Approximate values from a learned model for materials that may not exist

## LaSeF(10-10) (P63/mmc) on MoSe2(0001) (P63/mmc)
ML-r²SCAN+rVV10 with HSE06 band edges results
valence band offset (LaSeF relative to MoSe2): -0.04 eV

## Al2O3(01-12) (R-3c) on La2Si2O7(011) (P21/c)
ML-r²SCAN+rVV10 with HSE06 band edges results
valence band offset (Al2O3 relative to La2Si2O7): -0.40 eV

## NaO(10-10) (P-62m) on Bi2S3(100) (Pnma)
ML-r²SCAN+rVV10 with HSE06 band edges results
valence band offset (NaO relative to Bi2S3): -0.11 eV

## AuBr(001) (P42/ncm) on BaF2(111) (Fm-3m), lattice match 2
ML-r²SCAN+rVV10 with HSE06 band edges results
valence band offset (AuBr relative to BaF2): 3.25 eV

## AlAs(110) (F-43m) on CuGaS2(110) (I-42d)
ML-r²SCAN+rVV10 with HSE06 band edges results
valence band offset (AlAs relative to CuGaS2): 0.22 eV

## P63mc AlN(10-10) on R-3m RbPrSe2(10-14)
ML-r²SCAN+rVV10 with HSE06 band edges results
remark: 4f levels left out
valence band offset (AlN relative to RbPrSe2): -1.12 eV

## NaMgF3(001) (Pnma) on HfS3(001) (P21/m)
ML-r²SCAN+rVV10 with HSE06 band edges results
valence band offset (NaMgF3 relative to HfS3): -3.52 eV

## NaBr(100) (Fm-3m) on AcOCl(001) (P4/nmm)
ML-r²SCAN+rVV10 with HSE06 band edges results
valence band offset (NaBr relative to AcOCl): 0.25 eV

## NaCl(110) (Fm-3m) on GeSe(001) (Pnma), lattice match 2
ML-r²SCAN+rVV10 with HSE06 band edges results
valence band offset (NaCl relative to GeSe): -2.91 eV

## CsAuCl3(100) (I4/mmm) on InSe(0001) (P-6m2)
ML-r²SCAN+rVV10 with HSE06 band edges results
valence band offset (CsAuCl3 relative to InSe): -0.40 eV

## MgV2O6(001) (C2/m) on N(111) (Fd-3m)
ML-r²SCAN+rVV10 with HSE06 band edges results
valence band offset (MgV2O6 relative to N): -0.04 eV

## CaSe(100) (Fm-3m) on RbAlF4(100) (P4/mbm)
ML-r²SCAN+rVV10 with HSE06 band edges results
valence band offset (CaSe relative to RbAlF4): 5.70 eV

## SnF4(001) (I4/mmm) on ZnO(0001)A (P63mc)
ML-r²SCAN+rVV10 with HSE06 band edges results
valence band offset (SnF4 relative to ZnO): -3.10 eV

## Cs2TeCl6(110) (Fm-3m) on CuInS2(110) (I-42d), lattice match 2
ML-r²SCAN+rVV10 with HSE06 band edges results
valence band offset (Cs2TeCl6 relative to CuInS2): -2.05 eV

## Fm-3m K2Se(110) on P3221 SiS2(01-11), fit 3
ML-r²SCAN+rVV10 with HSE06 band edges results
valence band offset (K2Se relative to SiS2): 1.95 eV

## Pmc21 AlInN2(110) [wurtzite (10-10)] on I4/mmm BaO2(001)
ML-r²SCAN+rVV10 with HSE06 band edges results
valence band offset (AlInN2 relative to BaO2): 0.80 eV